Machine-learning estimates, not calculations

I41md NbAs(001) on P4/mbm KAlF4(001) by surrogate r2SCAN+rVV10 (remark: this method failed a lab check: work of separation) → separation work 0.15 J/m^2
Ba3P4(010)/rhombohedral InSe(0001) stack by surrogate r2SCAN+rVV10 → separation work 0.39 J/m^2
Pm-3n V3Ge(110) on I4/mcm Mo5Si3(100) by surrogate r2SCAN+rVV10 → separation work 5.43 J/m^2
HfTe2(0001)/PtTe(0001) stack by surrogate r2SCAN+rVV10 → separation work 0.44 J/m^2